Estimates for ideal, clean interfaces

{"compound": "post-perovskite CaPtO3(110) deposited on orthorhombic LaYO3(100)", "method": "ML-predicted r2SCAN+rVV10", "work of separation [J/m²]": 2.07}
{"compound": "body-centered cubic Nb(110) deposited on cubic Ba3SnO(110)", "method": "ML-predicted r2SCAN+rVV10", "work of separation [J/m²]": 1.23}